Output of a DFT surrogate:

We ran ML-r2SCAN with HSE06's shift on glassy 38La$_2$O$_3$–40.9PbO–8Bi$_2$O$_3$–13.1HfO$_2$ (mol%) (remark: a learned potential made the glass; this method failed a lab check) and found that its estimated band gap energy by the Tauc method is 3.02 eV.

We ran ML-r2SCAN with HSE06's shift on glassy Si$_{0.91}$Mg$_{0.09}$O$_{1.413}$N$_{0.331}$ (remark: a learned potential made the glass; this method failed a lab check) and found that its estimated band gap energy by the Tauc method is 5.88 eV.

We ran ML-r2SCAN with HSE06's shift on amorphous Ge53Ga10As9Se28 (remark: a learned potential made the glass; this method failed a lab check) and found that its estimated band gap energy by the Tauc method is 0.60 eV.

We ran ML-r2SCAN with HSE06's shift on glassy 85.1TiO$_2$–6.9Ta$_2$O$_5$–5.2Al$_2$O$_3$–2.9Nb$_2$O$_5$ (mol%) (remark: a learned potential made the glass; this method failed a lab check) and found that its estimated band gap energy by the Tauc method is 4.09 eV.

When glassy Ge$_{18}$S$_7$Se$_{71}$Te$_4$ is calculated with ML-r2SCAN with HSE06's shift (remark: a learned potential made the glass; this method failed a lab check), the estimated band gap energy by the Tauc method is 1.64 eV.

When glassy 50Al$_2$O$_3$–16.7B$_2$O$_3$–21.7ZrO$_2$–11.7SrO (mol%) is calculated with ML-r2SCAN with HSE06's shift (remark: a learned potential made the glass; this method failed a lab check), the estimated band gap energy by the Tauc method is 5.71 eV.

When glassy 49.7ZrO$_2$–24.2Ta$_2$O$_5$–26.1GeO$_2$ (mol%) is calculated with ML-r2SCAN with HSE06's shift (remark: a learned potential made the glass; this method failed a lab check), the estimated band gap energy by the Tauc method is 4.93 eV.

We ran ML-r2SCAN with HSE06's shift on amorphous Ca36Si33Al20Ni11 oxide (remark: a learned potential made the glass; this method failed a lab check) and found that its estimated band gap energy by the Tauc method is 5.28 eV.